Rough figures, taken from calculations and perturbed at random.

When the SiO₂(001) (α-cristobalite type)/Sn(100) interface (remark: this method failed a lab check: a work of adhesion's change between two substrates) is treated with approximate r²SCAN+rVV10, the interface separation energy is about 0.09 J/m².
The approximate r²SCAN+rVV10 with HSE06 band edges data give the band offset VBM(MoSe₂) − VBM(MoTeS) for MoTeS/MoSe₂ bilayer (remark: this method failed a lab check: barrier for holes) as about 0.9 eV.
[approximate r²SCAN] The work per unit area to separate the interface without relaxation for crystalline TaWC₂ in contact with amorphous Al₂O₃, with 4.5 interfacial O atoms per nm² (remark: a learned potential made the glass) is about 2.55 J/m².
Approximate HSE06 + SOC | As substituting for Si in atomic plane 3 of the interface between amorphous Ti₀.₅₀(Si,Ge)0.50 and Si₀.₅Ge₀.₅ (site 1, 4 Si nearest neighbours, sample 23) | electron Schottky barrier shift ΔφBn | about -0.75 eV
Turning to a substitutional Ca impurity at the Al site complexed with a substitutional Ti impurity at the Al site in α-Al₂O₃, the approximate PBE0 (+2/+1) defect level above the top of the valence band amounts to about 0.0 eV.
